Output of a DFT surrogate for materials that may not exist (not calculations).

When Tb4Ni3As16Pt (space group I4/mmm) is calculated with ML-DFT-r2SCAN, the bulk/shear modulus ratio is 2.10.
We ran ML-DFT-r2SCAN on Fe20Si3MoW8 (space group P3m1) (remark: probably metallic, and in good metals electrons carry most of the heat) and found that its lower limit of lattice thermal conductivity is 1.21 W/m·K.